# ML estimates for possibly hypothetical materials (not calculations)

crystal; symmetry; system; functional; frequency below which heat is carried (90%) [cm-1]
HfAs₂O₇; C2, #5; at 300 K; ML-r²SCAN; 183
RaLu2InGaO7; C2/c; at 300 K; ML-r²SCAN; 165
SbIn2S4; P4/nnc; at 300 K; ML-r2SCAN+rVV10; 100
La₃RuSe₃N₂; P-1, #2; at 300 K; ML-r²SCAN; 140
LiYAs₂O₇; C2, #5; at 300 K; ML-r²SCAN; 210
ordered Bi₂Te₀.₅Se₁.₅S; Pmc2₁, #26; at 300 K; ML-r2SCAN+rVV10; 88
SrVSe₃ (strontium vanadium selenide); Cc, #9; at 300 K; ML-r²SCAN; 142
Hg₃Se₂Br₂; I2₁3, #199; at 300 K; ML-r2SCAN+rVV10; 48
Cr3TlS6; R3; at 300 K; ML-r²SCAN; 167
Ca₂Mo₃O₈ (calcium molybdenum oxide); P6₃mc, #186; at 300 K; ML-r2SCAN+U; 158
ordered CaAgSb₀.₅P₀.₅; P-6m2, #187; at 300 K; ML-r2SCAN+rVV10; 144
InScMoO6; P42nm; at 300 K; ML-r²SCAN; 200
Al₂ZrS₅ (aluminum zirconium sulfide); Pnma, #62; at 300 K; ML-r²SCAN; 135
GaMgRhO₄ (gallium magnesium rhodium oxide); Imma, #74; at 300 K; ML-r²SCAN; 202
Na₂TeO₄; Pbcn, #60; at 300 K; ML-r²SCAN; 337
pyrochlore Gd₂Mn₂O₇; -; at 300 K; ML-r2SCAN+U; 246
Rb₃Na₂SiAs₃; Cmce, #64; at 300 K; ML-r2SCAN+rVV10; 84
Ba10Lu3BiICl3O18; P63/mmc; at 300 K; ML-r²SCAN; 237
Y₂GaAsO₇; Imma, #74; at 300 K; ML-r²SCAN; 241
Na₆Ti₃Ni₃Te₄O₂₄; P-31c, #163; at 300 K; ML-r²SCAN; 166
CaO₂ (calcium oxide); P-3m1, #164; at 300 K; ML-r2SCAN+U+rVV10; 251
NdIn₃(BO₃)₄; R32, #155; at 300 K; ML-r²SCAN; 197
CsYMnTe₃ (cesium yttrium manganese telluride); Cmcm, #63; at 300 K; ML-r2SCAN+rVV10; 91
BaAgPoF; P4/nmm; at 300 K; ML-r2SCAN+rVV10; 147
Ga₂Te₃ (gallium telluride); Cc, #9; at 300 K; ML-r²SCAN; 65
Al₂Te₂O; C2/m, #12; at 300 K; ML-r2SCAN+rVV10; 141
Si2SeO3; Cm; at 300 K; ML-r2SCAN+rVV10; 364
BaZr(SbO₄)₂; C2/m, #12; at 300 K; ML-r²SCAN; 300
Cs₃Na₂SiAs₃; Cmce, #64; at 300 K; ML-r2SCAN+rVV10; 81
ZnMnTeO₆; P1, #1; at 300 K; ML-r2SCAN+U; 181
SrBeGe2N4; P21; at 300 K; ML-r²SCAN; 223
Mg2ZnRuO6; R3; at 300 K; ML-r²SCAN; 187